Machine-learning estimates, not calculations

R-3m RbLuO2(10-14) on Fd-3m Gd2Sn2O7(110) by ML-r²SCAN+rVV10 → work of separation (WoS) 1.3 J/m^2
R-3m TlErS2(0001) on P-3m1 CaMg2As2(10-11) by ML-r²SCAN+rVV10 → work of separation (WoS) 0.27 J/m^2
loellingite FeAs₂(001)/olivine-type Ca₂GeO₄(010) by ML-r²SCAN+rVV10 → work of separation (WoS) 1.18 J/m^2
cementite-type Cr₃C(001)/orthorhombic YGe(001) by ML-r²SCAN+rVV10 → work of separation (WoS) 3.35 J/m^2